{"formula": "hexagonal IrHf₃(101̄0) surface", "sg": "P6₃/mmc", "xc": "an ML model of the study of adsorption in HSE06+D4 (starting from r2SCAN's structures)", "HSE06-D4 E_ad of S [eV]": -3.79}
{"formula": "orthorhombic PdOsO₄(100) surface", "sg": "Cmmm", "xc": "an ML model of the study of adsorption in HSE06+D4 (starting from r2SCAN's structures)", "ΔE_ads(CO) at the HSE06-D4 level [eV]": -1.29}
{"formula": "trigonal Mn₂Ru₄N(0001) surface", "sg": "P3̄m1", "xc": "an ML model of the study of adsorption in HSE06 (starting from r2SCAN's structures)", "HSE06-calculated oxygen adsorption energy ΔE_O [eV]": 0.15}
{"formula": "tetragonal Y₄PtTe₃(100) surface", "sg": "I4/mmm", "xc": "an ML model of the study of adsorption in HSE06+D4 (starting from r2SCAN's structures)", "HSE06-D4 E_ad of O [eV]": -1.87}
{"formula": "tetragonal AmIrRh₁₀O₁₆(100) surface", "sg": "P4/nmm", "xc": "ML-DFT-r2SCAN", "F adsorption energy (r2SCAN) [eV]": -0.72}
{"formula": "TaZrGe4", "sg": "Amm2", "case": "(001) surface", "xc": "ML-RPBE", "RPBE-calculated hydrogen adsorption energy ΔE_H* [eV]": 0.03}
{"formula": "YCoB2O6", "sg": "Pbcn", "case": "(100) surface", "xc": "ML-DFT-r2SCAN", "*NH₃ adsorption energy ΔE from r2SCAN [eV]": -1.75}
{"formula": "orthorhombic MnFeB₃(041) surface", "sg": "Cmcm", "xc": "ML-DFT-r2SCAN", "O adsorption energy (r2SCAN) [eV]": -0.77}
{"formula": "tetragonal ThO₂Sb₂(112) surface", "sg": "P4/nmm", "xc": "ML-RPBE", "RPBE adsorption energy of CO [eV]": -0.39}
{"formula": "triclinic Ga₂O(PO₄)", "sg": "P1̄", "case": "(111) surface", "xc": "an ML model of the study of adsorption in HSE06+D4 (starting from r2SCAN's structures)", "ΔE_ads(OH) at the HSE06-D4 level [eV]": 0.96}
{"formula": "trigonal Zr₂Te(0001) surface", "sg": "P3̄m1", "xc": "ML-RPBE", "RPBE adsorption energy of CO [eV]": -2.11}
{"formula": "NiSeO3", "sg": "Pnma", "case": "(001) surface", "xc": "ML-RPBE", "RPBE adsorption energy of HCOO [eV]": 0.31}